glassy C44Zn29B27 (density 2.609 g/cm³) by ML-DFT (r2SCAN) (remark: a learned potential made the glass) → low-frequency dielectric constant 15
AcH2KN2 (space group Cm) by ML-DFT (r2SCAN) → r2SCAN electronic dielectric constant 4.1
BClCuF12Ir2 (space group P-3) by ML-DFT (r2SCAN) → enthalpy of formation -1.9 eV atom⁻¹
film of Sb(0001) on BaBiO3(010) by ML-r2SCAN+rVV10 with HSE06 band edges (remark: this method failed a lab check) → Φ_Bn -0.2 eV
glassy Hf57Se35Sb8 by ML-r2SCAN+rVV10 (remark: a learned potential made the glass) → mass per unit volume 10.9 g/cm3
Zn4Te3 (space group Pnnm), (120) surface, from the bulk band edges by ML-r2SCAN+rVV10 → ionization energy 4.7 eV
Fe4Mg3O24V6(11-1) surface (space group P-1) by ML-r2SCAN+U → γ_surf 0.7 J/m²
glassy Te38S32Ge30 by ML-r2SCAN with HSE06's shift (remark: a learned potential made the glass; this method failed a lab check) → estimated optical band gap (Tauc) 0.8 eV
RuAl(110) on In2O3(110) (bixbyite structure) by ML-r2SCAN+rVV10 with HSE06 band edges → Φ_Bn -0.4 eV
CMg2Rh6(100) surface (space group Fm-3m) by ML-DFT (r2SCAN) → γ_surf 2.0 J/m²
BaH6K4 (space group Cmcm) by ML-DFT (r2SCAN) (remark: without LO-TO splitting) → maximum zone-center phonon frequency (no LO-TO splitting) 1056 cm⁻¹
Ba3O2Se2Sr (space group P3_121) by ML-r2SCAN+rVV10 → m_e* 0.6 m₀
As4Cd2Cu2Sr3 (space group P-3m1), neutral As vacancy, As-rich chemical potentials by ML-DFT (r2SCAN) → formation energy 3.3 eV
amorphous S69Y31 oxide by an ML model of a learned potential → density (d) 3.4 g/cm3
Y8SbAs3Te4 (space group I4/mmm) by ML-hybrid DFT (HSE06) → estimated band gap E_g 0.0 eV
TaY on amorphous Al2O3 by ML-DFT (r2SCAN) (remark: a learned potential made the glass; this method failed a lab check) → gate electrode EWF 3.4 eV
β-In0.5Al1.5O3–β-AlGa0.75In0.25O3 heterointerface, pseudomorphic on β-Ga2O3(001) by an ML model of a dielectric-dependent hybrid+SOC (remark: this method failed a lab check) → valence band offset of the first layer with respect to the second layer -0.1 eV
BiInO3(100) deposited on SiC(110) [F-43m] by ML-r2SCAN+rVV10 with HSE06 band edges → valence band offset of the film with respect to the substrate -1.1 eV
AgNpSbS4 (space group Imma) by ML-r2SCAN+rVV10 → m_e* 8 m₀
GaSb0.1875As0.8125–In0.75Ga0.25As0.375P0.625 heterointerface, pseudomorphic on GaAs(001) by ML-HSE06+SOC (remark: this method failed a lab check) → valence band offset of the first layer with respect to the second layer 0.4 eV
NiMnF8 (space group Pmmn) by ML-DFT (r2SCAN) (remark: without LO-TO splitting) → maximum zone-center phonon frequency (no LO-TO splitting) 760 cm⁻¹
LaPt5 (space group P6/mmm), one lanthanum and one platinum atom with their lattice sites swapped, charge: 0 by ML-DFT (r2SCAN) → energy required to interchange two atoms on nearby lattice sites 5.1 eV
tellurium disulfide (TeS2) (space group P2_1) by ML-r2SCAN and r2SCAN+rVV10 → ε_inf 8
Ba2OsH6 (space group Fm-3m), (100) surface by ML-r2SCAN+rVV10 → ionization energy 3.3 eV